formula; functional; remark; result
InAs/Ga0.25In0.75P interface, (001) orientation, at the in-plane lattice constant of GaAs0.8125P0.1875; ML-HSE06 + spin-orbit coupling; this method failed a lab check; conduction-band offset (In0.75Ga0.25P minus InAs) 0.6 eV
In0.125Al0.5625Ga0.3125N/Al0.6875In0.3125N interface, (0001) orientation, at the in-plane lattice constant of ZnO; ML-HSE06 + spin-orbit coupling; this method failed a lab check; conduction-band offset (In0.3125Al0.6875N minus In0.125Al0.5625Ga0.3125N) -0.4 eV
Ga0.4375In0.5625Sb/AlSb0.625As0.375 interface, (110) orientation, at the in-plane lattice constant of ZnSe0.5Te0.5; ML-HSE06 + spin-orbit coupling; this method failed a lab check; conduction-band offset (AlAs0.375Sb0.625 minus In0.5625Ga0.4375Sb) 0.3 eV
In0.25Ga0.75As0.4375P0.5625/ZnS on ZnS0.5Se0.5(001); ML-HSE06 + spin-orbit coupling; this method failed a lab check; conduction-band offset (ZnS minus In0.25Ga0.75As0.4375P0.5625) 0.1 eV
Al0.5625Ga0.4375As0.75P0.25/In0.1875Al0.8125As0.8125P0.1875 interface, (110) orientation, at the in-plane lattice constant of In0.625Al0.375As; ML-HSE06 + spin-orbit coupling; this method failed a lab check; conduction-band offset (In0.1875Al0.8125As0.8125P0.1875 minus Al0.5625Ga0.4375As0.75P0.25) 0.2 eV
GaSb0.375As0.625/In0.125Al0.125Ga0.75As0.8125Sb0.1875 interface, (110) orientation, at the in-plane lattice constant of GaAs; ML-HSE06 + spin-orbit coupling; this method failed a lab check; conduction-band offset (In0.125Al0.125Ga0.75As0.8125Sb0.1875 minus GaAs0.625Sb0.375) 0.0 eV
MgS/Hg0.0625Zn0.9375Se0.9375Te0.0625 interface, (001) orientation, at the in-plane lattice constant of GaP; ML-HSE06 + spin-orbit coupling; this method failed a lab check; conduction-band offset (Hg0.0625Zn0.9375Se0.9375Te0.0625 minus MgS) -0.5 eV
Al0.875Ga0.125As/Al0.3125Ga0.6875As on InP(001); ML-HSE06 + spin-orbit coupling; this method failed a lab check; conduction-band offset (Al0.3125Ga0.6875As minus Al0.875Ga0.125As) -0.1 eV
In0.375Al0.625As0.375P0.625/GaSb0.5P0.5 interface, (001) orientation, at the in-plane lattice constant of GaAs; ML-HSE06 + spin-orbit coupling; this method failed a lab check; conduction-band offset (GaP0.5Sb0.5 minus In0.375Al0.625As0.375P0.625) 0.2 eV
In0.5625Ga0.4375As/In0.125Al0.1875Ga0.6875As0.5625Sb0.4375 on InP(001); ML-HSE06 + spin-orbit coupling; this method failed a lab check; conduction-band offset (In0.125Al0.1875Ga0.6875As0.5625Sb0.4375 minus In0.5625Ga0.4375As) 0.6 eV
InP/In0.25Ga0.75As on GaAs(001); ML-HSE06 + spin-orbit coupling; this method failed a lab check; conduction-band offset (In0.25Ga0.75As minus InP) -0.1 eV
Ge0.875Si0.125/Ge0.3125Si0.6875 interface, (001) orientation, at the in-plane lattice constant of Si0.375Ge0.625; ML-HSE06 + spin-orbit coupling; this method failed a lab check; conduction-band offset (Si0.6875Ge0.3125 minus Si0.125Ge0.875) -0.5 eV